These calculated values have been blurred a little, so none is exact

According to approximate DFT-HSE06, the complex formed by Zn incorporated on the Ga sublattice and a N vacancy defect in gallium(III) nitride has a (0/2+) transition level above the valence band of 0.96 eV.

According to approximate DFT-HSE06, C on Si's site next to interstitial H in diamond cubic Si (Fd-3m) has a (0/+) donor level above the valence band of -0.17 eV.

At the approximate DFT-HSE06 level, the complex formed by Ca incorporated on the Hf sublattice and Sr incorporated on the Hf sublattice in monoclinic hafnium dioxide (remark: the host may rearrange around Ca_Hf–Sr_Hf(-1); the host may rearrange around Ca_Hf(0)) shows a binding energy of the complex (Ca_Hf⁰ + Sr_Hf⁻ → (Ca_Hf-Sr_Hf)⁻, positive = bound) of 0.81 eV.

According to approximate DFT-HSE06, La incorporated on the Hf sublattice in zircon-type hafnium orthosilicate has a (0/+) donor level above the valence band of 0.79 eV.

At the approximate DFT-HSE06 level, the complex formed by C incorporated on the Al sublattice and Ti incorporated on the Al sublattice in α-aluminium oxide (R-3c) (remark: C_Al–Ti_Al(0) has rearranged away from the named sites; C_Al–Ti_Al(-1) has rearranged away from the named sites) shows a (−/0) acceptor level above the valence band of 4.68 eV.

At the approximate DFT-HSE06 level, Sb migration by the interstitial mechanism in ZrO2 (P21/c) (monoclinic, charge +5) (remark: r2SCAN's barrier changed by -0.31 eV from the smaller supercell to the larger, so it may not be converged in the cell's size) shows a migration barrier along [1 0 1] of 2.43 eV.

At the approximate DFT-r2SCAN level, diffusion of C-site N via C vacancies in 3C-silicon carbide (2+ charge state, unpaired electrons: 1) shows a barrier to long-range migration in three dimensions of 5.02 eV.

At the approximate DFT-HSE06 level, the complex formed by F incorporated on the O sublattice and Zn incorporated on the Ga sublattice in beta-gallia shows a binding energy of the complex (F_O⁺ + Zn_Ga⁻ → (F_O-Zn_Ga)⁰, positive = bound) of 0.64 eV.

At the approximate DFT-r2SCAN level, Ni_i migration in bixbyite yttrium(III) oxide (2+ charge state, unpaired electrons: 2) shows a barrier to long-range migration in three dimensions of 1.46 eV.

According to approximate DFT-HSE06, the complex formed by Be incorporated on the In sublattice and a P-on-In antisite in indium(III) phosphide has a binding energy of the complex (neutral defects, positive = bound) of 1.67 eV.

At the approximate DFT-HSE06 level, the complex formed by Ta incorporated on the Sn sublattice and a Sn vacancy defect in rutile stannic oxide (remark: the host may rearrange around Ta_Sn–v_Sn(0); Ta_Sn–v_Sn can rearrange into a lower defect) shows a (2−/0) transition level above the valence band of 1.55 eV.

At the approximate DFT-r2SCAN level, diffusion of As-site P via As vacancies in gallium(III) arsenide (1+ charge state) shows a barrier to long-range migration in three dimensions of 2.85 eV.

At the approximate DFT-HSE06 level, the complex formed by I incorporated on the Te sublattice and a Cd vacancy defect in cadmium telluride shows a (−/+) transition level above the valence band of 0.49 eV.

At the approximate DFT-r2SCAN level, diffusion of N-site C via N vacancies in hexagonal boron nitride (neutral charge state) shows a barrier to long-range migration in three dimensions of 5.91 eV.

At the approximate DFT-r2SCAN level, diffusion of Ti-site Pd via Ti vacancies in rocksalt titanium monocarbide (remark: The search reached its limit of time before it had tried every likely hop, so a lower path is likelier than usual; The C atoms round a vacancy of Ti can bond to each other in many ways, of which a search meets only some) shows a barrier to long-range migration in three dimensions of 6.13 eV.

At the approximate DFT-HSE06 level, Sn on In's site next to interstitial F in InGaZnO4 (P2/m) (an ordered alloy) (remark: Sn_In–F_i(+1) is lower with its parts further apart; the host may rearrange around Sn_In–F_i(+1); Sn_In–F_i(0) is lower with its parts further apart; Sn_In–F_i can rearrange into a lower defect) shows a (0/+) donor level below the conduction band of 2.38 eV.

At the approximate DFT-HSE06 level, the complex formed by F incorporated on the O sublattice and Ge incorporated on the Si sublattice in alpha-quartz silicon dioxide shows a (−/0) acceptor level below the conduction band of 3.35 eV.

At the approximate DFT-HSE06 level, the complex formed by H at an interstitial site and H at an interstitial site in germanium shows a binding energy of the complex (H_i⁻ + H_i⁺ → (H_i-H_i)⁰, positive = bound) of 2.29 eV.

According to approximate DFT-HSE06, the complex formed by B incorporated on the Si sublattice and O at an interstitial site in β-silicon nitride (remark: B_Si–O_i(+1) can rearrange into a lower defect; B_Si–O_i can rearrange into a lower defect) has a binding energy of the complex (B_Si⁰ + O_i⁺ → (B_Si-O_i)⁺, positive = bound) of 1.55 eV.